## SrTlSbS3 (C2/c)
ML-r2SCAN+rVV10 results
remark: without LO-TO splitting
highest phonon wavenumber at q = 0 (without LO–TO splitting): 326 cm^-1

## C15H23NO (C2)
ML-r2SCAN+rVV10 results
formation energy per atom: -0.14 eV/atom

## CsBeAs (C2/m)
ML-HSEsol results
formation energy per atom: -0.50 eV/atom

## Zn2NiAu (P2/c)
ML-r²SCAN results
average linear thermal expansion coefficient at 300 K: 17.1 ppm/°C

## FrNbO2F2 (Amm2)
ML-r²SCAN results
static k value: 17.3

## (11-1)-oriented La2Zn2AsPO2 surface (C2)
ML-r²SCAN results
ionization energy: 3.89 eV

## amorphous Hf46Ta44Sc10 oxide
ML-r²SCAN results
remark: a learned potential made the glass
zero-frequency dielectric constant: 18.9

## NaCl-type NdTe (100)/rhombohedral KLaS2 (0001) interface
ML-r2SCAN+rVV10 with HSE06 band edges results
remark: this method failed a lab check; 4f levels left out
n-type Schottky barrier: 2.53 eV

## Sr3Zn3Sn3Te4Se8 (I41/a)
ML-r2SCAN+rVV10 results
formation energy per atom: -1.00 eV/atom

## amorphous SiO2-P2O5-BaO (molar ratio 85.7:5.8:8.5)
ML-r2SCAN+rVV10 results
remark: a learned potential made the glass
modulus of elasticity in tension: 57 GPa

## SrAg(SO4)2 (C2/m)
ML-HSE results
estimated band-gap energy: 1.91 eV

## tetragonal GeO2 (100) deposited on tetragonal BaTe2 (101)
ML-r2SCAN+rVV10 with HSE06 band edges results
valence band discontinuity ΔE_v (positive if higher in GeO2): -3.38 eV

## (101)-oriented ordered Sn0.75Si0.25 surface (P-1)
ML-r²SCAN results
E_vac − E_F: 4.45 eV

## C16H13BrO4 (P-1)
ML-HSE results
estimated band-gap energy: 3.56 eV

## CaBiB3O7 (Cmme)
ML-HSE results
optical dielectric constant: 3.69

## NaSc26Bi13 (I4/mmm)
ML-r2SCAN+rVV10 results
estimated band-gap energy: 0.00 eV

## amorphous Se56S37Si7
ML-r²SCAN results
remark: a learned potential made the glass
zero-frequency dielectric constant: 6.15

## Ba2Ti2GeO9 (C2/m)
ML-r²SCAN results
remark: without LO-TO splitting
highest phonon wavenumber at q = 0 (without LO–TO splitting): 930 cm^-1

## (201)-oriented CuGa surface (Pnma)
ML-DFT-LDA results
E_vac − E_F: 4.67 eV

## MgPo (P63/mmc)
ML-r²SCAN results
static k value: 22.9

## Cd3O4 (P4_2/mbc)
ML-r2SCANh results
static k value: 11.0

## C22H36N6NiO2S4 (P-1)
ML-r2SCAN+rVV10 results
effective mass (holes): 17.1 m0

## Cs3Sc3ZrS8 (R-3m), (11-23) surface
ML-r2SCAN+rVV10 results
surface formation energy: 0.50 J m-2

## Fm-3m BaO(100) on R-3m RbPrSe2(10-14)
ML-r2SCAN+rVV10 with HSE06 band edges results
remark: 4f levels left out
valence band discontinuity ΔE_v (positive if higher in BaO): -1.04 eV